crystal	symmetry	system	method	remark	result
WGe3O8	P-6m2	neutral Ge vacancy, Ge-rich	ML-r²SCAN+rVV10	-	defect formation energy 1.35 eV
indium molybdenum sulfide InMo4S8	F-43m, cubic	-	ML-r²SCAN+rVV10	-	mh 6.2 m₀
yttrium cobalt vanadium oxide YCoVO5	P2_1/c, monoclinic	-	ML-DFT (r2SCAN)	-	enthalpy of formation -2.70 eV per atom
K2Y2La2TeO10	P-1, triclinic	T/K = 300	ML-DFT (r2SCAN)	-	isotopically pure lattice thermal conductivity 3.05 W/mK
Fm-3m RbBr(100) on Cc Cu2GeSe3(010)	-	-	ML-r²SCAN+rVV10	this method failed a lab check	work per unit area to separate the interface into two free surfaces 0.21 J/m^2
Hf4Al8Zn3Co3Bi6	R3m, rhombohedral	-	ML-DFT (r2SCAN)	-	plasma energy 2.19 eV
germanium selenide (GeSe)	Pnma, orthorhombic	substitutional Al impurity at the Ge site	ML-hybrid DFT (HSE06)	further charges may be stable	charge-state transition level (0/-) referenced to the VBM 0.86 eV
Zr4BN	Imma, orthorhombic	-	ML-DFT (r2SCAN)	-	G-modulus 63 GPa
Cd2S(CN2)	P3m1	-	ML-r²SCAN+rVV10	-	predicted bandgap energy 1.75 eV
nickel chromium tin oxide NiCrSnO6	Pc, monoclinic	T/K = 300	ML-DFT (r2SCAN)	-	isotopically pure lattice thermal conductivity 8.1 W/mK
WHCl2	P6_3/mmc, hexagonal	-	ML-r²SCAN+rVV10	-	mh 4.3 m₀
Sc5Pb3 contact to Si(100)	-	-	ML-r²SCAN with HSE06 band edges	this method failed a lab check	n-SBH 0.11 eV
Al0.5Ga0.5As0.875Sb0.125/Zn0.5625Cd0.4375S on AlP(001)	-	-	ML-HSE06+SOC	this method failed a lab check	barrier height for electrons going from the first layer to the second layer -0.33 eV
zinc molybdenum rhenium sulfide ZnMo2Re2S8	Imm2, orthorhombic	-	ML-r²SCAN+rVV10	-	predicted bandgap energy 1.06 eV
P63/mmc BN(0001) on Ia-3 Gd2O3(110)	-	-	ML-r²SCAN+rVV10	this method failed a lab check	work per unit area to separate the interface into two free surfaces 0.45 J/m^2
Zr3Si2 on 4H-SiC(000-1)	-	-	ML-DFT (r2SCAN)	-	interfacial energy 1.80 J/m^2
NiGeTaO6	P2_1/c, monoclinic	-	ML-hybrid DFT (HSE06)	-	predicted bandgap energy 1.70 eV
lithium barium fluoride LiBa2F8	C2/m, monoclinic	-	ML-DFT (r2SCAN)	-	me* 12.6 m₀
MoTe2(0001) (P6_3/mmc) covered by ThTe(100) (Pm-3m)	-	-	ML-r²SCAN+rVV10	this method failed a lab check	work per unit area to separate the interface into two free surfaces 1.55 J/m^2
intermetallic U2Ti3Cu5Pd5 (10-1) surface	Pc, monoclinic	-	ML-DFT (r2SCAN)	-	work function φ 3.92 eV
Fr2Ba2PtSe2S6	Immm, orthorhombic	-	ML-hybrid DFT (HSE06)	-	predicted bandgap energy 2.16 eV
CaLaAlTiO6	Pc, monoclinic	interstitial O, growth conditions most conducive to defect formation	ML-r²SCAN with HSE06 band edges	further charges may be stable	energy of defect formation with the Fermi level at the gap centre 3.19 eV
Co3Sb2PN6	I-42m, tetragonal	-	ML-r²SCANh	-	ε∞ 9.3
InSb with an a-Hf0.8Mg0.2O1.8 overlayer	-	-	ML-r²SCAN with hybrid band edges	a learned potential made the glass; this method failed a lab check	conduction band offset (CBO, the insulator relative to the semiconductor) 3.33 eV
In6As2Se5S (010) surface	Cm, monoclinic	from the bulk band edges	ML-hybrid DFT (HSE06)	-	valence band maximum below the vacuum level 5.94 eV
IrNb on amorphous HfSiO4	-	-	ML-DFT (r2SCAN)	a learned potential made the glass; this method failed a lab check	effective workfunction Φ_eff 4.25 eV
yttrium iridium germanide Y3Ir9Ge2	Immm, orthorhombic	-	ML-DFT (r2SCAN)	-	G-modulus 84 GPa
Ca2HfGaCuSn3	P3m1	-	ML-DFT (PBEsol)	-	G-modulus 36.1 GPa
non-crystalline Al–Sc–Si–Sr–O (25.2 at.% Al, 7.9 at.% Sc, 4.7 at.% Si, 1.6 at.% Sr and 60.6 at.% O)	-	-	ML-DFT (r2SCAN)	a learned potential made the glass	formation energy per atom -3.23 eV per atom
LaNi2SnN	Cmcm	(112) surface	ML-RPBE	-	DFT-RPBE adsorption energy E_ads of N -0.12 eV
Al3InS3	Cmme	-	ML-DFT (r2SCAN)	-	predicted bandgap energy 0.55 eV
BaP4O9 (001) surface	P4/n, tetragonal	from the bulk band edges	ML-hybrid DFT (HSE06)	-	valence band maximum below the vacuum level 7.55 eV